Surrogate-model predictions

| crystal | functional | remark | ideal work of separation [J/m2] |
|---|---|---|---|
| Fm-3m Au(110) on P41212 SiO2(001) | surrogate r2SCAN+rVV10 | this method failed a lab check: work of separation | 1.17 |
| titanium(0001)/barium indate (100) junction | surrogate r2SCAN+rVV10 | this method failed a lab check: work of separation | 4.44 |
| holmium(0001)/BaMoO3(111) junction | surrogate r2SCAN+rVV10 | - | 3.16 |
| MgAu(100)/TaNi3(100) junction | surrogate r2SCAN+rVV10 | - | 2.99 |
| copper(100)/Pd7Se4(110) junction | surrogate r2SCAN+rVV10 | - | 2.6 |
| LaRh(010)/strontium bismuth tantalate (100) junction | surrogate r2SCAN+rVV10 | this method failed a lab check: work of separation | 2.22 |
| I4/mmm MoSi2(001) on P21/m HfSe3(001) | surrogate r2SCAN+rVV10 | this method failed a lab check: work of separation | 0.85 |
| Fm-3m Al(100) on Pm-3m Ti3AlN(110) | surrogate r2SCAN+rVV10 | - | 3.67 |
| lead(111) deposited on Li-terminated lithium aluminate (101) | surrogate r2SCAN+rVV10 | this method failed a lab check: a work of adhesion's change between two substrates | 0.35 |
| AgScO2(0001)/silicon carbide (111)A (F-43m) junction | surrogate r2SCAN+rVV10 | - | 2.45 |
| titanium nitride (001) deposited on layered boron nitride-structured boron nitride (0001) | surrogate r2SCAN+rVV10 | this method failed its lab check | 0.36 |
| SrHg(111)/Pt2Si3(0001) junction | surrogate r2SCAN+rVV10 | - | 1.71 |
| niobium carbide (100)/Mo3Te4(10-11) junction | surrogate r2SCAN+rVV10 | - | 0.97 |
| tin(100) deposited on rutile-structured germanium dioxide (100) | surrogate r2SCAN+rVV10 | this method failed a lab check: a work of adhesion's change between two substrates | 0.44 |
| Ca(111) on WSi2(110) (molybdenum disilicide structure) | surrogate r2SCAN+rVV10 | this method has passed no lab check, and failed one on pairs that react | 2.17 |
| zirconium dodecaboride (100)/strontium metaantimonate (10-12) junction | surrogate r2SCAN+rVV10 | this method failed a lab check: work of separation | 2.05 |
| nickel(001) deposited on Al-terminated Ta2AlC(0001) | surrogate r2SCAN+rVV10 | this method has passed no lab check, and failed one on pairs that react | 4.63 |
| YZn(110)/dihafnium silicide (101) junction | surrogate r2SCAN+rVV10 | - | 2.68 |
| gallium fluoride (10-14)/potassium tantalate (110) junction | surrogate r2SCAN+rVV10 | - | 1.5 |
| nickel(100)/vanadium dihydride (110) junction | surrogate r2SCAN+rVV10 | - | 3.91 |
| Fm-3m PtSn2(110) on P6/mmm LaCu2(10-10) | surrogate r2SCAN+rVV10 | - | 2.14 |
| Pm-3m YbIn(111) on Pm-3m ScPt(110) | surrogate r2SCAN+rVV10 | - | 2.22 |
| I4/mmm Mn2Au(110) on Fm-3m PbF2(111) | surrogate r2SCAN+rVV10 | this method failed a lab check: work of separation | 0.87 |
| gold(001) deposited on Ti-terminated titanium aluminum carbide 312 (0001) | surrogate r2SCAN+rVV10 | this method has passed no lab check, and failed one on pairs that react | 4.34 |
| Pnma Ir2Si(010) on Cmcm NbB(010) | surrogate r2SCAN+rVV10 | - | 5.24 |
| Bi2Al4O9(010)/Si3Ge(112) [diamond structure (110)] junction | surrogate r2SCAN+rVV10 | - | 1.39 |
| magnesium diboride (0001)/NbIr3(111) junction | surrogate r2SCAN+rVV10 | - | 5.7 |
| zirconium(10-11)/KAs(010) junction | surrogate r2SCAN+rVV10 | this method failed a lab check: work of separation | 1.49 |
| Fm-3m Cu(100) on R-3c Fe2O3(0001) | surrogate r2SCAN+rVV10 | this method failed a lab check: work of separation | 1.87 |
| Na(110) on Mo-ended Mo3Si(110) (A15 structure) | surrogate r2SCAN+rVV10 | this method has passed no lab check, and failed one on pairs that react | 1.42 |
| Fddd TiSi2(111) on R-3m Sr2NBr(10-14) | surrogate r2SCAN+rVV10 | this method failed a lab check: work of separation | 1.42 |
| discandium carbide (01-11)/hafnium silicate (101) junction | surrogate r2SCAN+rVV10 | this method failed a lab check: work of separation | 2.01 |